Surrogate-model predictions

VB2(10-11)/Bi2Te2Se(0001) was studied in ML-predicted r²SCAN+rVV10 (remark: this method failed a lab check: work of separation), where its interface separation energy equals 0.51 J/m².
I-42d ZnSiAs2(110) on Pnma YCrO3(001) was studied in ML-predicted r²SCAN+rVV10, where its interface separation energy equals 1.58 J/m².
Ti(0001) on KCl(110) was studied in ML-predicted r²SCAN+rVV10 (remark: this method failed a lab check: a work of adhesion's change between two substrates), where its work of interfacial separation per unit area equals 0.75 J/m².
I4/m Ti5Se4(100) on I4/mmm TiAl3(001) was studied in ML-predicted r²SCAN+rVV10, where its interface separation energy equals 1.4 J/m².
TlBr(100)/Si3Ge(210) [diamond structure (310)] was studied in ML-predicted r²SCAN+rVV10, where its interface separation energy equals 0.6 J/m².
Within ML-predicted r²SCAN+rVV10, Ba3MgNb2O9(10-12)/UO3(100) is found to have an interface separation energy of 1.68 J/m².
Cr(110) on RuSi(110) was studied in ML-predicted r²SCAN+rVV10 (remark: this method has passed no lab check, and failed one on pairs that react), where its work of interfacial separation per unit area equals 4.48 J/m².
Sb2Te(0001)/Ca2Si(100) was studied in ML-predicted r²SCAN+rVV10 (remark: this method failed a lab check: work of separation), where its interface separation energy equals 0.84 J/m².
Within ML-predicted r²SCAN+rVV10, Lu(10-11)/MgSiN2(010) (remark: this method failed a lab check: work of separation) is found to have an interface separation energy of 2.62 J/m².
Dy(0001)/WSe2(0001) was studied in ML-predicted r²SCAN+rVV10 (remark: this method failed a lab check: work of separation), where its interface separation energy equals 1.23 J/m².